Estimates, from a fitted model

Columns: ML-estimated microhardness [gigapascals]; ML-estimated Young's modulus [GPa]
Y₂BPt₄Rh₂ [Fm3̄m]: 6.3 198
Ge₀.₆Be₁₁.₄Fe: 13.1 272
AsNa₄S₄Zn: 1.65 39.3
Cu₃S: 1.57 89
P₅S₂: 1.86 25.0
Er₃InC: 5.5 165
In₁.₆Tl₀.₄P₀.₇₂Ir₅B₂: 8.6 202
Ti₆B₅: 24.5 399